{"compound": "BiAlO3", "space_group": "R-3", "method": "ML-DFT (r2SCAN)", "static relative permittivity": 9.4}
{"compound": "MgCd3S4", "space_group": "Pm-3m", "method": "ML-r2SCAN+U, with HSE06's ε∞", "static relative permittivity": 26.2}
{"compound": "rhombohedral LaAl3(BO3)4", "space_group": "R32", "method": "ML-DFT (r2SCAN)", "static relative permittivity": 11.0}
{"compound": "SrTeO4", "space_group": "P21/c", "method": "ML-r2SCAN+U and HSE06", "static relative permittivity": 10.4}
{"compound": "BaOH·H2O", "space_group": "P21/c", "method": "ML-DFT (r2SCAN)", "static relative permittivity": 11.5}
{"compound": "orthorhombic Sr3Ga2O5Cl2", "space_group": "P212121", "method": "ML-DFT (r2SCAN)", "static relative permittivity": 11.0}
{"compound": "monoclinic C6H12MnN8O2", "space_group": "C2/c", "method": "ML-r2SCAN+rVV10 and HSE06", "static relative permittivity": 4.26}
{"compound": "trigonal TaNb2VCl12", "space_group": "P-31m", "method": "ML-r2SCAN+U+rVV10 and HSE06", "static relative permittivity": 5.90}